Estimates for ideal, clean interfaces

ML-r2SCAN+rVV10 predicts that tetragonal TiAl(101)/half-Heusler ThNiSn(110) (remark: this method failed a lab check: work of separation) has an ideal work of separation of 2.39 J m⁻².
ML-r2SCAN+rVV10 predicts that tetragonal Sr2TiO4(110)/monoclinic TiS3(001) has an ideal work of separation of 0.32 J m⁻².
ML-r2SCAN+rVV10 predicts that Pm-3n V3Si(100) on Pnnm Pd2B(110) has an ideal work of separation of 3.42 J m⁻².
ML-r2SCAN+rVV10 predicts that Fd-3m Pd13Te3(111) on P63/mmc WSe2(0001) (remark: this method failed a lab check: work of separation) has an ideal work of separation of 0.97 J m⁻².
ML-r2SCAN+rVV10 predicts that orthorhombic Mo2C(101)/cubic Ge(111) (remark: this method failed a lab check: work of separation) has an ideal work of separation of 2.97 J m⁻².
ML-r2SCAN+rVV10 predicts that P63mc MoN(10-10) on I-4 Zr3Te(100) has an ideal work of separation of 3.15 J m⁻².
ML-r2SCAN+rVV10 gives B2 PrMg(100)/cubic FeSi(100) (remark: this method failed a lab check: work of separation) an ideal work of separation of 3.14 J m⁻².
ML-r2SCAN+rVV10 predicts that Pm-3m HoRh(110) on F-43m CdTe(110) (remark: this method failed a lab check: work of separation) has an ideal work of separation of 1.6 J m⁻².
ML-r2SCAN+rVV10 gives I4/mmm TiAl3(001) on Pm-3m TmIn3(110) an ideal work of separation of 2.21 J m⁻².
ML-r2SCAN+rVV10 predicts that cubic AlP(110)/trigonal Ho2O2Se(01-11) has an ideal work of separation of 0.99 J m⁻².
ML-r2SCAN+rVV10 gives Fd-3m TiW(111) [bcc (111)] on Pm-3m LaMg(100) an ideal work of separation of 2.95 J m⁻².
ML-r2SCAN+rVV10 gives Fd-3m MgCu2(100) on R-3c Fe2O3(10-11) (remark: this method failed a lab check: work of separation) an ideal work of separation of 2.7 J m⁻².